Surrogate-model predictions

* SiC in F-43m, migration of interstitial rhenium, 3C, charge +3: ML-r2SCAN migration enthalpy 2.74 eV